Surrogate-model predictions

According to ML-r²SCAN+rVV10, a film of RuB2 (110) [Pmmn] on ZrRh3 (110) [Pm-3m] has a work of separation of 4.79 J/m².
According to ML-r²SCAN+rVV10, a film of Zn2SnO4 (100) [Imma] [spinel (110)] on GaSb (110) [F-43m] has a work of separation of 1.28 J/m².
According to ML-r²SCAN+rVV10, a film of Nb3B2 (110) [P4/mbm] on Ba5Sb4 (201) [Cmce] (remark: this method failed a lab check: work of separation) has a work of separation of 1.92 J/m².
According to ML-r²SCAN+rVV10, a film of NbAs (001) [I4_1md] on PdCoO2 (0001) [R-3m] has a work of separation of 5.69 J/m².
At the ML-r²SCAN+rVV10 level, a film of GaAs (111)B [F-43m] on Li2S (111) [Fm-3m] shows a work of separation of 0.78 J/m².
At the ML-r²SCAN+rVV10 level, a film of YH2 (111) [Fm-3m] on LiI (111) [Fm-3m] (remark: this method failed a lab check: work of separation) shows a work of separation of 0.34 J/m².
At the ML-r²SCAN+rVV10 level, a film of YCu5 (0001) [P6/mmm] on LaCu2 (0001) [P6/mmm] shows a work of separation of 3 J/m².
At the ML-r²SCAN+rVV10 level, Pbcn FeAl3Si2(100) on F-43m ScNiSb(100) (remark: this method failed a lab check: work of separation) shows a work of separation of 2.09 J/m².
At the ML-r²SCAN+rVV10 level, a film of Fe (100) [Im-3m] on FePt (001) [P4/mmm] shows a work of separation of 4.44 J/m².
According to ML-r²SCAN+rVV10, a film of PdSb2 (100) [Pa-3] on ScSb (100) [Fm-3m] has a work of separation of 0.8 J/m².
At the ML-r²SCAN+rVV10 level, YB-terminated YB2 (11−21) covered by Re (0001) (remark: this method has passed no lab check, and failed one on pairs that react) shows a work of separation of 4.28 J/m².
At the ML-r²SCAN+rVV10 level, Pm-3m ScPd3(111) on P63/mmc Al5C3N(0001) (remark: this method failed a lab check: work of separation) shows a work of separation of 1.86 J/m².
According to ML-r²SCAN+rVV10, a film of TaSi2 (10-10) [P6_422] on HgCdTe2 (001) [P-4m2] [zincblende (100)] (remark: this method failed a lab check: work of separation) has a work of separation of 1.4 J/m².
According to ML-r²SCAN+rVV10, a film of TaTe2 (20-1) [C2/m] on NiGe (001) [Pnma] has a work of separation of 0.88 J/m².
According to ML-r²SCAN+rVV10, a film of Ag (110) [Fm-3m] on Ru (10-10) [P6_3/mmc] has a work of separation of 2.91 J/m².
According to ML-r²SCAN+rVV10, a film of CoSi2 (111) [Fm-3m] on CoF2 (100) [P4_2/mnm] (remark: this method failed a lab check: work of separation) has a work of separation of 0.74 J/m².
According to ML-r²SCAN+rVV10, P63/mmc BaNiO3(11-20) on Fm-3m K2SnCl6(110) has a work of separation of 0.72 J/m².
According to ML-r²SCAN+rVV10, P-6m2 InSe(0001) on Fm-3m Ar(111) has a work of separation of 0.13 J/m².
According to ML-r²SCAN+rVV10, a film of Ni3Ge (111) [Pm-3m] on Cs (110) [Im-3m] has a work of separation of 1.13 J/m².
According to ML-r²SCAN+rVV10, Fm-3m Rh(100) on Im-3m Mo(111) has a work of separation of 5.12 J/m².
At the ML-r²SCAN+rVV10 level, a film of MoB2 (10-11) [R-3m] on KSnAs (10-10) [P6_3mc] (remark: this method failed a lab check: work of separation) shows a work of separation of 1.36 J/m².
According to ML-r²SCAN+rVV10, a film of Cu2O (111) [Pn-3m] on Si (110) [Fd-3m] has a work of separation of 2.53 J/m².
According to ML-r²SCAN+rVV10, a film of ScSb (100) [Fm-3m] on Ti2C (100) [Fd-3m] has a work of separation of 2.44 J/m².
According to ML-r²SCAN+rVV10, a film of Pd3S (001) [Cmcm] on Cu6Sn5 (001) [C2/c] has a work of separation of 2.65 J/m².
At the ML-r²SCAN+rVV10 level, a film of Mo3Si (111) [Pm-3n] on K2PdCl6 (111) [Fm-3m] (remark: this method failed a lab check: work of separation) shows a work of separation of 2.2 J/m².
According to ML-r²SCAN+rVV10, OsB2 (110) covered by TiAl (101) (remark: this method has passed no lab check, and failed one on pairs that react) has a work of separation of 4.27 J/m².
According to ML-r²SCAN+rVV10, Ta-terminated Ta2N (10−11) covered by Sc (0001) (remark: this method has passed no lab check, and failed one on pairs that react) has a work of separation of 3.99 J/m².
According to ML-r²SCAN+rVV10, a film of Y5Ge3 (10-10) [P6_3/mcm] on NbB (010) [Cmcm] has a work of separation of 3.28 J/m².
According to ML-r²SCAN+rVV10, a film of Ac (111) [Fm-3m] on NbAs (103) [I4_1md] has a work of separation of 2.39 J/m².
At the ML-r²SCAN+rVV10 level, P63/m Nb3S4(10-10) on Fd-3m ZnAl2S4(110) (remark: this method failed a lab check: work of separation) shows a work of separation of 1.01 J/m².
At the ML-r²SCAN+rVV10 level, a film of ZrGe2 (010) [Cmcm] on Bi2Al4O9 (010) [Pbam] (remark: this method failed a lab check: work of separation) shows a work of separation of 1.53 J/m².
According to ML-r²SCAN+rVV10, a film of CuScO2 (11-20) [P6_3/mmc] on CuGaS2 (101) [I-42d] has a work of separation of 1.12 J/m².